Estimates, from a fitted model

# ML-estimated E_g [eV]; ML-estimated enthalpy of formation [eV/atom]; ML-estimated modulus of elasticity [gigapascals]; ML-estimated volume per atom V₀ [Å³]
LiFeI4 [P2_1/c]: 2.54 -0.69 20.6 33.1
Sb2Se2.94S0.06: 1.15 -0.26 34.6 27.1
InAs0.17Sb0.83: 0.12 -0.16 57 33.0
Pr(GaSe2)3: 2.07 -1.15 60 25.1
CaAg2SnSe4 [I222]: 1.30 -0.74 32.0 25.8
CuSi2O5: 3.59 -2.56 110 12.02
Rb6Se4Zn: 2.66 -1.27 21.5 36.4
CsPbBr1.73Cl1.27: 2.56 -1.53 20.7 37.1
CdZn3HgTe5: 1.24 -0.47 51 30.0
Nb3SiS0.75Te5.25: 0.18 -0.65 82 24.9
Ga2NiSe4: 1.17 -0.66 54 22.4
Cr3Hg3PS4Cl10: 2.05 -0.92 26.6 24.5
Na4Zn2SnGe6Se17: 2.21 -0.62 31.5 26.5
Si0.22Ge0.78: 0.94 -0.05 128 22.0
ZnCu2SnTe0.75S3.25: 1.37 -0.51 70 21.4
Rb2TeF6: 5.00 -2.57 25.4 18.12